CuPtNiHf (space group #119); ML-DFT-r2SCAN; interband ε2 (3 eV): 17.5
LiCaFe4O4 (space group P42/n); ML-DFT-r2SCAN; interband ε2 (3 eV): 5.45
Ba2RhInTe (space group P4/mmm); ML-r²SCAN+rVV10; interband ε2 (3 eV): 8.7
Rh3PtSe8 (space group #12); ML-r²SCAN+rVV10; interband ε2 (3 eV): 14.0
In2TiZr (space group #123); ML-DFT-r2SCAN; interband ε2 (3 eV): 13.5
Zr2PtZn (space group P4/mmm); ML-DFT-r2SCAN; interband ε2 (3 eV): 10.0
U6SbP2Se3 (space group C2/m); ML-r²SCAN+rVV10; interband ε2 (3 eV): 8.8
SPd2Sc2 (space group #129); ML-DFT-r2SCAN; interband ε2 (3 eV): 10.4
Mg16Ag15Ge4Au5 (space group P4/mmm); ML-DFT-r2SCAN; interband ε2 (3 eV): 8.2
Mn4Pd2La (space group #71); ML-DFT-r2SCAN; interband ε2 (3 eV): 12.4
K2La3P3Rh10 (space group Amm2); ML-DFT-r2SCAN; interband ε2 (3 eV): 11.9
AlLa2Ge3 (space group #69); ML-DFT-r2SCAN; interband ε2 (3 eV): 12.4
Sn5Co6Hf3 (space group #71); ML-DFT-r2SCAN; interband ε2 (3 eV): 15.6
Mg3Sc5Ga3Rh6 (space group P-3m1); ML-DFT-r2SCAN; interband ε2 (3 eV): 13.5
Ir2MgY3 (space group #123); ML-DFT-r2SCAN; interband ε2 (3 eV): 9.4
AlZn3Ca3 (space group #166); ML-DFT-r2SCAN; interband ε2 (3 eV): 6.31
Mg2NiGe4WAu2 (space group P-4m2); ML-DFT-r2SCAN; interband ε2 (3 eV): 17.4
AlIn2Cu14SiPt12 (space group #147); ML-DFT-r2SCAN; interband ε2 (3 eV): 10.8
Al2SiC (space group R3m); ML-DFT-r2SCAN; interband ε2 (3 eV): 14.1
Rh2IrSr6 (space group #166); ML-DFT-r2SCAN; interband ε2 (3 eV): 7.62
Pd2Sn6Th3La (space group #60); ML-DFT-r2SCAN; interband ε2 (3 eV): 15.0
Ga2CuHf (space group #63); ML-DFT-r2SCAN; interband ε2 (3 eV): 17.1
La3Co2Ga4 (space group C2/m); ML-DFT-r2SCAN; interband ε2 (3 eV): 12.7
Ni2MgY3 (space group #123); ML-DFT-r2SCAN; interband ε2 (3 eV): 10.2
Sc3Pd4Al (space group R-3m); ML-DFT-r2SCAN; interband ε2 (3 eV): 6.60
PtIrO4 (space group Cmmm); ML-DFT-r2SCAN; interband ε2 (3 eV): 6.21
Hf5Sb (space group #65); ML-DFT-r2SCAN; interband ε2 (3 eV): 15.1
AuTi3Sb5 (space group #127); ML-r²SCAN+rVV10; interband ε2 (3 eV): 19.1
Au18Sn4Cu10Ga5 (space group #123); ML-DFT-r2SCAN; interband ε2 (3 eV): 8.7
Mn3Hf3P2Si (space group #164); ML-DFT-r2SCAN; interband ε2 (3 eV): 14.2
BaCu6Sn2 (space group P4/mmm); ML-DFT-r2SCAN; interband ε2 (3 eV): 8.3
In2GeO2 (space group #71); ML-DFT-r2SCAN; interband ε2 (3 eV): 7.54